Estimated by a model fitted to DFT

| crystal | symmetry | case | method | binding energy (positive if they attract) (between neutral defects) [eV] |
|---|---|---|---|---|
| HfO2 | Pca21 | Y on Hf's site next to interstitial vanadium (V, which isn't a vacancy) | ML-HSE | 4.04 |